Estimates for ideal, clean interfaces

With surrogate r2SCAN+rVV10, we obtain for F-43m TiPtGe(110) on Pca21 ZrO2(110) a work of separation of 2.18 J/m².

With surrogate r2SCAN+rVV10, we obtain for a cubic Nb3Au(100)/cubic Pt(100) junction a work of separation of 5.87 J/m².

With surrogate r2SCAN+rVV10, we obtain for a hexagonal Dy(10-11)/hexagonal MgB2(10-10) junction a work of separation of 4.34 J/m².

Calculations on a cubic Co2MnSn(111)/cubic ZrRu(110) junction with surrogate r2SCAN+rVV10 yield a work of separation of 4.28 J/m².

Calculations on a CuAu(101)/anatase-type TiO2(101) stack with surrogate r2SCAN+rVV10 (remark: this method failed a lab check: a work of adhesion's change between two substrates) yield a work of separation of 0.65 J/m².

Calculations on a tetragonal Hf3Si2(100)/HfO2(010) [Pbca] junction with surrogate r2SCAN+rVV10 (remark: this method failed a lab check: work of separation) yield a work of separation of 2.64 J/m².

With surrogate r2SCAN+rVV10, we obtain for a cubic Sr3SnO(100)/tetragonal AgGaS2(101) junction (remark: this method failed a lab check: work of separation) a work of separation of 1.59 J/m².

With surrogate r2SCAN+rVV10, we obtain for a Sb(0001)/B-terminated ScB2(0001) stack (remark: this method has passed no lab check, and failed one on pairs that react) a work of separation of 1.44 J/m².

With surrogate r2SCAN+rVV10, we obtain for a cubic LaZn(110)/tetragonal Ca4P2O(001) junction (remark: this method failed a lab check: work of separation) a work of separation of 1 J/m².

With surrogate r2SCAN+rVV10, we obtain for Zr(0001) on Ti-ended Ti3AlC2(0001) (312 MAX structure) (remark: this method has passed no lab check, and failed one on pairs that react) a work of separation of 3.92 J/m².

With surrogate r2SCAN+rVV10, we obtain for an In(101)/TaB(101) stack (remark: this method has passed no lab check, and failed one on pairs that react) a work of separation of 2.39 J/m².

Calculations on a cubic Ti2C(111)/cubic ZnTe(110) junction with surrogate r2SCAN+rVV10 (remark: this method failed a lab check: work of separation) yield a work of separation of 2.4 J/m².

With surrogate r2SCAN+rVV10, we obtain for a tetragonal Ti5Si4(001)/cubic YPtSb(100) junction (remark: this method failed a lab check: work of separation) a work of separation of 2.83 J/m².

Calculations on a cubic TmN(100)/cubic Rb2SnCl6(100) junction with surrogate r2SCAN+rVV10 yield a work of separation of 0.25 J/m².

With surrogate r2SCAN+rVV10, we obtain for a hexagonal TaSi2(10-10)/cubic Fe(110) junction a work of separation of 3.96 J/m².

Calculations on Fddd TiSi2(001) on Im-3m Fe(110) with surrogate r2SCAN+rVV10 yield a work of separation of 4.88 J/m².